Approximate values: calculated results with some random noise added.

The short answer is that the approximate HSE migration energy barrier Em parallel to the (0 0 1) plane for C migration by the vacancy mechanism in La2O3 (P-3m1, hexagonal, on O's site, paired with a vacancy of O, charge 0) is 1.0 eV.
Method: approximate r2SCAN+rVV10 with HSE06 band edges; property: p-type SBH; structure: SnS(100) covered by Ni3C(01-12) (remark: this method failed a lab check: a barrier's change between two metals on one substrate); value: about 0.6 eV.
For reference, the approximate HSE E_CBM - E(−/2−) for a boron substitutional on germanium complexed with a missing silicon atom in zinc-blende Si0.5Ge0.5 (F-43m, chemically ordered alloy) is about 0.16 eV.
Evaluating the valence band offset of phosphorene with respect to TeO2 for a TeO2/phosphorene heterobilayer (remark: this method failed a lab check: barrier for holes) with approximate r2SCAN+rVV10 with HSE06 band edges gives about 1.11 eV.
With approximate r²SCAN, the grain boundary segregation free energy for O in Ag at 850 K is -0.51 eV.
With the approximate HSE functional, the energy change on moving the impurity from bulk silicon to the interface for zinc occupying Ge or Si lattice sites at the interface of germanium on (001)-oriented silicon (2D concentration of 1.69×10¹⁴ atoms per cm²) works out to about -0.9 eV.
The segregation energy from bulk Al0.25Ga0.75As for C in place of As at the interface of Al0.25Ga0.75As on GaAs(001) (1.56×10¹⁴ per cm²), according to approximate HSE, is 0.0 eV.
Q: What is the approximate r2SCAN+rVV10 W_sep for Fd-3m TiW(110) [bcc (110)] on F-43m ScAuSn(110) (remark: this method failed a lab check: work of separation)? A: 3.14 J m-2.
